Surrogate-model predictions for known or invented materials:

With ML-r²SCAN+rVV10, we obtain for non-crystalline Bi0.61Sb0.39 (remark: a learned potential made the glass) an elastic modulus of 29.8 GPa.
Calculations on 1L-PbI2 supported on Ca2N with ML-r²SCAN+rVV10 yield an unrelaxed work of adhesion of 2.64 J/m².
Calculations on an amorphous Ba0.8Tm0.2O1.1 gate dielectric on 4H-SiC with ML-r²SCAN with hybrid band edges (remark: a learned potential made the glass; this method failed a lab check; 4f levels left out) yield an electron injection barrier of -0.40 eV.
Calculations on Si9H13ReO4 in C2, no. 5 with ML-r²SCAN+rVV10 yield an electron effective mass of 3.8 mₑ.